Estimates, from a fitted model

Columns: ML-estimated electron affinity [electron-volts]; ML-estimated formation energy [eV/at.]; ML-estimated volume per atom [Å³]; ML-estimated bulk modulus B [GPa]
SeH2: 2.66, -0.06, 17.22, 7.9
Sr6Zn3AgAsS11: 2.57, -1.6, 23.4, 53
YScFe6O12: 3.67, -2.3, 10.93, 190
BH6OWCl3: 3.11, -0.70, 13.74, 14
MnTlAsS3 (P21/c): 3.40, -0.53, 24.0, 27
FeICl6: 5.26, -0.64, 28.2, 11
Li3InP2: 2.90, -0.71, 17.66, 46
H6PdCNCl3: 3.93, -0.50, 13.06, 14